Surrogate-model predictions

We ran estimated HSE06 on C on Si's site next to Sb on Si's site in 3C-SiC and found that its stabilization energy of the pair in C_Si(0) + Sb_Si(+1) → C_Si–Sb_Si(+1) is 0.15 eV.